Learned estimates of DFT results for materials that may not exist (not simulated directly).

At the ML-DFT (r2SCAN) level, ZnRu₄Nb₃ (space group P4/mmm, tetragonal) shows an absorption of a small sphere in water (400 to 700 nm) of 6.5 μm²/μm³.
According to ML-DFT (r2SCAN), NiMnTe₂ (space group P6₃/mmc, hexagonal) has an absorption of a small sphere in water (400 to 700 nm) of 18 μm²/μm³.
At the ML-DFT (r2SCAN) level, MoZr₂C₆ (space group P6/mmm, hexagonal) shows an absorption of a small sphere in water (400 to 700 nm) of 20 μm²/μm³.
According to ML-DFT (r2SCAN), Cr₅LuC₆ (space group C2/m, monoclinic) has an absorption of a small sphere in water (400 to 700 nm) of 13 μm²/μm³.
According to ML-DFT (r2SCAN), ZrRhNb (space group C2/c, monoclinic) has an absorption of a small sphere in water (400 to 700 nm) of 12 μm²/μm³.
According to ML-DFT (r2SCAN), Au4InGeP2 (space group Fmmm) has an absorption of a small sphere in water (400 to 700 nm) of 11 μm²/μm³.
According to ML-DFT (r2SCAN), SmB2As2 (space group P4/mbm) has an absorption of a small sphere in water (400 to 700 nm) of 13 μm²/μm³.
According to ML-DFT (r2SCAN), Ga₃Co₂La (space group Cmcm, orthorhombic) has an absorption of a small sphere in water (400 to 700 nm) of 15 μm²/μm³.
At the ML-DFT (r2SCAN) level, ReVMg₂N₄ (space group P1̄, triclinic) shows an absorption of a small sphere in water (400 to 700 nm) of 10 μm²/μm³.
At the ML-DFT (r2SCAN) level, Hf3In2CuTe (space group I4/m) shows an absorption of a small sphere in water (400 to 700 nm) of 14 μm²/μm³.
At the ML-DFT (r2SCAN) level, BiY₈P₄O₃ (space group R3̄m, rhombohedral) shows an absorption of a small sphere in water (400 to 700 nm) of 14 μm²/μm³.
At the ML-DFT (r2SCAN) level, CaCe (space group Cmcm, orthorhombic) shows an absorption of a small sphere in water (400 to 700 nm) of 25 μm²/μm³.
According to ML-DFT (r2SCAN), Zn₅₁Ti₁₄Sc₂Ge₈ (space group R3m, rhombohedral) has an absorption of a small sphere in water (400 to 700 nm) of 12 μm²/μm³.
At the ML-DFT (r2SCAN) level, La2Au4SBi (space group P-3m1) shows an absorption of a small sphere in water (400 to 700 nm) of 17 μm²/μm³.
According to ML-DFT (r2SCAN), Sn₂Ag₄Al₆La₃ (space group Pm, monoclinic) has an absorption of a small sphere in water (400 to 700 nm) of 13 μm²/μm³.
At the ML-DFT (r2SCAN) level, Ni2Ge (space group Pnma) shows an absorption of a small sphere in water (400 to 700 nm) of 19 μm²/μm³.